ML-DFT-r2SCAN predicts that titanium zirconium nitride (Ti2ZrN4) [Pnma] (temperature: 300) has an average lattice thermal conductivity κ_L at 300 K without isotope scattering (Boltzmann transport equation, r2SCAN) of 4.9 W/m·K.
ML-DFT-r2SCAN gives Mg7Si2Ag4Se10S3 [Cm] an average lattice thermal conductivity κ_L at 300 K without isotope scattering (Boltzmann transport equation, r2SCAN) of 0.86 W/m·K.
ML-r2SCAN+rVV10 predicts that MgBeCl4 [P2/m] (temperature: 300) has an average lattice thermal conductivity κ_L at 300 K without isotope scattering (Boltzmann transport equation, r2SCAN) of 3.14 W/m·K.
ML-DFT-r2SCAN gives cadmium zirconium oxide (Cd2ZrO4) [P4322] an average lattice thermal conductivity κ_L at 300 K without isotope scattering (Boltzmann transport equation, r2SCAN) of 5.1 W/m·K.
ML-DFT-r2SCAN gives In2Al4AsP5 [Cm] an average lattice thermal conductivity κ_L at 300 K without isotope scattering (Boltzmann transport equation, r2SCAN) of 24.8 W/m·K.
ML-r2SCAN+rVV10 gives Mg2CdTe3 [Cc] an average lattice thermal conductivity κ_L at 300 K without isotope scattering (Boltzmann transport equation, r2SCAN) of 4.7 W/m·K.
ML-DFT-r2SCAN predicts that gold zinc gallium sulfide (AuZn2GaS4) [I-42m] has an average lattice thermal conductivity κ_L at 300 K without isotope scattering (Boltzmann transport equation, r2SCAN) of 2.00 W/m·K.
ML-r2SCAN+rVV10 gives lead platinum sulfide (PbPtS3) [Pnma] (temperature: 300) an average lattice thermal conductivity κ_L at 300 K without isotope scattering (Boltzmann transport equation, r2SCAN) of 3.8 W/m·K.
ML-r2SCAN+rVV10 predicts that copper indium aluminum telluride (CuIn4AlTe8) [P21] (at 300 kelvin) has a κ_L (isotopically pure) of 2.54 W/m·K.
ML-r2SCAN+rVV10 predicts that cesium lithium selenide (CsLiSe3) [C2/c] (at 300 kelvin) has a κ_L (isotopically pure) of 0.60 W/m·K.
ML-r2SCAN+U gives lithium bismuth tungsten oxide (Li4Bi2WO10) [Pc] (at 300 kelvin) a κ_L (isotopically pure) of 2.80 W/m·K.
ML-DFT-r2SCAN predicts that MoSiO5 [P4/n] has an average lattice thermal conductivity κ_L at 300 K without isotope scattering (Boltzmann transport equation, r2SCAN) of 7.6 W/m·K.
ML-DFT-r2SCAN gives lead lanthanum sulfide (PbLa10S16) [P-4] an average lattice thermal conductivity κ_L at 300 K without isotope scattering (Boltzmann transport equation, r2SCAN) of 1.22 W/m·K.
ML-r2SCAN+rVV10 gives Zn8SbAsN2Cl4 [P-4] an average lattice thermal conductivity κ_L at 300 K without isotope scattering (Boltzmann transport equation, r2SCAN) of 1.12 W/m·K.
ML-r2SCAN+rVV10 predicts that Zr2OS3 [P-3m1] (at 300 kelvin) has a κ_L (isotopically pure) of 10.4 W/m·K.
ML-DFT-r2SCAN gives YIr(BO3)2 [R-3] (at 300 kelvin) a κ_L (isotopically pure) of 13.1 W/m·K.